ZrHf6Ge6 [P6/mmm] / ML-r2SCAN meta-GGA / enthalpy of formation -0.73 eV atom⁻¹
Al₂Tl₂P₂PtSe₁₁ [Cm, #8] / ML-r²SCAN+rVV10 / enthalpy of formation -0.50 eV atom⁻¹